# ML estimates for possibly hypothetical materials

Within ML-HSE06 hybrid DFT, monoclinic Ba3PO2N2H (P21/c) is found to have a predicted smallest same-k valence-to-conduction gap with SOC of 3.89 eV.